Surrogate-model predictions

{"formula": "monoclinic HfO2", "case": "phosphorus at a hafnium site beside silver substituting for hafnium", "xc": "ML-predicted HSE06", "binding energy of the pair in charge state -4 [eV]": 0.16}
{"formula": "wurtzite AlN", "case": "Sn at a site normally held by Al paired with substitutional Fe on the Al site at nearest-neighbour distance", "xc": "ML-estimated HSE06", "binding energy (positive if they attract) (between neutral defects) [eV]": 1.95}